1. amorphous Al52Si48 oxynitride with 42% N: ML-r2SCAN+rVV10 (remark: a learned potential made the glass) density 2.96 g/cm³
2. a-NbTiSiWOx (Nb:Ti:Si:W = 53:26:11:10): ML-r2SCAN+rVV10 (remark: a learned potential made the glass) density 4.10 g/cm³
3. amorphous germanium zirconium oxide (Ge₀.₆₁Zr₀.₃₉O₂): ML-r2SCAN+rVV10 (remark: a learned potential made the glass) density 4.56 g/cm³
4. amorphous tin bismuth oxide (Bi/(Sn+Bi) = 0.23): ML-r2SCAN+rVV10 (remark: a learned potential made the glass) density 7.00 g/cm³
5. amorphous Zr–Ta–Ni alloy (44 at.% Zr, 35 at.% Ta and 21 at.% Ni): ML-r2SCAN (remark: a learned potential made the glass) density 10.26 g/cm³
6. a-In–As–Te–S (10 at.% In, 21 at.% As, 32 at.% Te and 37 at.% S): ML-r2SCAN+rVV10 (remark: a learned potential made the glass) density 4.57 g/cm³
7. amorphous Fe–Co–B alloy (69 at.% Fe, 15 at.% Co and 16 at.% B): ML-r2SCAN (remark: a learned potential made the glass) density 7.59 g/cm³
8. amorphous Zr–Cu alloy (77 at.% Zr and 23 at.% Cu): ML-r2SCAN (remark: a learned potential made the glass) density 6.86 g/cm³